Estimates, from a fitted model

# ML-estimated band gap [electronvolts]; ML-estimated Debye temperature [kelvins]
Ba2YMoO6 is 1.10 446
Zn9BP7 is 1.53 351
monoclinic Zn2NiOsS6 (P2_1/c) is 0.59 290
CrBi2O6 is 1.71 264
Hg0.9Mn0.1S is 1.57 147
Cu1.62Ag0.18S is 1.77 258
orthorhombic Cr0.06Ag2W0.94O4 (Fddd) is 3.02 169
Cs2Y2PtBr10 is 2.42 115
monoclinic La0.2Sm0.8PO4 (P2_1/c) is 7.66 486
H5SnCBr2.34I0.66N2 is 2.24 157
RbLaS3 is 2.72 223
Gd2ZnO4 is 4.64 367
Ba3Bi(PO4)3 is 4.01 322
Na3Ag9(AsS4)4 is 2.12 201
KAl0.4Te1.6O6 is 2.32 393
Rb2AgMoF6 is 2.94 228
Sn0.81Tb0.19S is 1.00 239
CdCu2GeSe0.47S3.53 is 1.89 286
K0.6Rb0.4CeS2 is 2.52 245
Ag3GaTaTe7Y is 0.56 170
Ga2Se0.4S2.6 is 2.92 294
CsTlO2 is 2.31 207
KInMo3O8 is 1.41 442
Fe0.17Eu0.5Zr0.5Se2 is 0.77 209
Al0.58Ga0.42N is 4.71 769
K2CuSe2 is 1.51 201
CaAgB5O9 is 4.10 495
Na2CdSi2S6 is 3.26 254
Ge0.67Pb0.33S is 1.41 213
Te0.96S0.04 is 0.41 150
LaBiAl2O6 is 3.84 491
CsYbHgSe2.7Te0.3 is 1.65 137